* amorphous Sb52P28Zn20 oxide: ML-r²SCAN+rVV10 (remark: a learned potential made the glass) Young's modulus 67 GPa